# Machine-learning estimates for possibly hypothetical materials (not calculations)

formula  space group  method  result
CsNaCrO3·2H2O  Cm  ML-DFT-r2SCAN  hole eff. mass 19.2 m0
Ti8Ga2N3O3  P4mm  ML-DFT-r2SCAN  plasma frequency 2.67 eV